All results below come from a machine-learned surrogate that estimates what the named method would give; none is a calculation or measurement. Some random noise has been added.

Method: ML-estimated DFT-r2SCAN; property: interfacial segregation energy; structure: an interstitial Ag atom at the interface of Bi (arsenic type) on Si(001) (remark: an idealized interface); value: -2.1 eV.
Entry for interstitial Nb at the interface of Si(111) with an overlayer of Mo3Ge (remark: an idealized interface): ML-estimated DFT-r2SCAN interface segregation energy (referenced to the dopant inside the semiconductor, negative if the best interface site attracts it) = -3.3 eV.
Turning to interstitial N at the VPt2 (relaxed from COD 1538092)/Si(110) interface (remark: an idealized interface), the ML-estimated DFT-r2SCAN interface segregation energy (lowest-energy interface site minus semiconductor bulk site) amounts to -0.8 eV.
The table lists the ML-estimated DFT-r2SCAN interfacial dopant segregation energy for a single Li interstitial at the interface of SiGe(110) with an overlayer of Ru (hcp) (remark: an idealized interface) as -1.11 eV.
Checked the ML-estimated DFT-r2SCAN best-site segregation energy for one Cl atom in an interstitial position at the junction of Ca and SiGe(110) (remark: an idealized interface) and got -6.6 eV.
Estimated segregation energy per dopant atom for Zn on a host lattice site at the interface of amorphous Mg0.8Al0.2O1.1 on Si(001) (remark: an idealized interface; a learned potential made the glass) (ML-estimated DFT-r2SCAN): 0.2 eV.
For a system consisting of an extra Ti atom between lattice sites at the interface between PdSi and Si(110) (remark: an idealized interface), the ML-estimated DFT-r2SCAN best-site segregation energy is -1.32 eV.
This section concerns a single Hf interstitial at the buried interface of Lu-covered Si(111) (remark: an idealized interface), whose bulk-to-interface segregation energy in ML-estimated DFT-r2SCAN is about -3.8 eV.
We report the ML-estimated DFT-r2SCAN segregation energy (minimum dopant energy over interface sites minus its energy within the semiconductor) for Zn at an interstitial site at the buried interface of LaOs2-covered Si(111) (remark: an idealized interface) as -2.16 eV.
Density functional theory with ML-estimated DFT-r2SCAN puts the best-site segregation energy (interface minus semiconductor interior) for IrGa on Si(110) with Al at a site normally held by Si at the interface (remark: an idealized interface) at -2.18 eV.
ML-estimated DFT-r2SCAN | Se on the Si sublattice at the junction of Cr3Si and Si(110) (remark: an idealized interface) | best-site segregation energy (interface minus semiconductor interior) | -1.8 eV
ML-estimated DFT-r2SCAN predicts the interface segregation energy for the YGa6/Si(001) heterointerface hosting S on the Si sublattice (remark: an idealized interface) to be about -2.2 eV.
The table lists the ML-estimated DFT-r2SCAN best-site segregation energy (interface minus semiconductor interior) for a substitutional S atom placed at the Zr3Au (relaxed from COD 1510331)-on-Ge(001) interface (remark: an idealized interface) as about -3.6 eV.
At the ML-estimated DFT-r2SCAN level, the interfacial segregation energy for one Pd atom in an interstitial position at the junction of Pt2Ge and Si(111) (remark: an idealized interface) is -1.0 eV.
Note on an extra Pd atom between lattice sites in the interfacial region of Ba (bcc)/Si(001) (remark: an idealized interface): interface segregation energy with ML-estimated DFT-r2SCAN is -2.40 eV.
Modelling Sb on a host lattice site at the interface of Y (hcp) on Si(110) (remark: an idealized interface) with ML-estimated DFT-r2SCAN, one finds that the segregation energy per dopant atom is -1.43 eV.
